Surrogate-model predictions

According to ML-predicted HSE06, the Va_O–C_i complex in rutile (TiO2) has an association energy (energy released on pairing) for (Va_O–C_i)^{0} formed from Va_O^{+1} + C_i^{-1} of 1.09 eV. At the surrogate HSE06 level, the In_Ti–Zn_Ti complex in tetragonal TiSrO3 shows an association energy (energy released on pairing) for (In_Ti–Zn_Ti)^{-3} formed from In_Ti^{-1} + Zn_Ti^{-2} of -0.21 eV. According to ML-predicted HSE06, the Si_O–Cu_i complex in α-quartz SiO2 (remark: shallow levels aren't counted) has a (+3/+2) triple donor level above the valence band of 1.36 eV. According to surrogate HSE06, the Be_Zr–Ta_Zr complex in HfZrO4 (hafnium zirconium oxide) (Pc, #7) (compositionally ordered alloy) has an association energy (energy released on pairing) for (Be_Zr–Ta_Zr)^{+3} formed from Be_Zr^{+2} + Ta_Zr^{+1} of 0.1 eV. At the ML-r2SCAN level, migration of the Hf interstitial in CdTe (cadmium telluride) (4+ charge state) shows a migration barrier of 1.48 eV. According to ML-estimated HSE06, the Va_O–C_i complex in hafnon (HfSiO4) (remark: shallow levels aren't counted) has a (+2/+1) double donor level above the valence band of 3.11 eV. At the estimated HSE06 level, the Fe_B–Si_N complex in h-BN (P6_3/mmc, #194) shows an association energy (energy released on pairing) for (Fe_B–Si_N)^{+1} formed from Fe_B^{0} + Si_N^{+1} of 2.08 eV. At the estimated r2SCAN level, migration of the Al interstitial in zinc blende ZnS (F-43m, #216) (3+ charge state) shows a migration barrier of 1.32 eV. According to surrogate HSE06, Cl on C's site next to interstitial N in 4H-SiC (P63mc) (remark: shallow levels aren't counted) has an acceptor ionization energy (0/-1) of 2.93 eV. According to surrogate HSE06, the B_Si–Ti_Si complex in zircon (ZrSiO4) (remark: shallow levels aren't counted) has a (+1/0) donor level above the valence band of 0.61 eV. At the ML-HSE06 level, the As_In–Si_In complex in InP (indium phosphide) shows an association energy (energy released on pairing) for neutral defects of 0.19 eV. According to ML-HSE06, Ba on Ga's site next to interstitial F in wurtzite GaN (P63mc) has an association energy (energy released on pairing) for (Ba_Ga–F_i)^{+2} formed from Ba_Ga^{+1} + F_i^{+1} of 0.83 eV. According to ML-HSE06, the W_Ga–H_i complex in GaAs (gallium arsenide) (remark: shallow levels aren't counted) has a (+2/+1) double donor level above the valence band of 0.57 eV. According to ML-estimated HSE06, Fe on Al's site next to interstitial O in α-Al2O3 (R-3c) (remark: shallow levels aren't counted) has a (-2/-3) triple acceptor level above the valence band of 5.27 eV. According to surrogate HSE06, K on Sn's site next to Lu on Sn's site in α-SnO (P4/nmm) has an association energy (energy released on pairing) for (K_Sn–Lu_Sn)^{-1} formed from K_Sn^{-1} + Lu_Sn^{-1} + h⁺ of 0.08 eV. At the estimated HSE06 level, the Va_La–Ni_i complex in rhombohedral perovskite AlLaO3 shows an association energy (energy released on pairing) for Fermi energy at the valence band edge of 3.15 eV.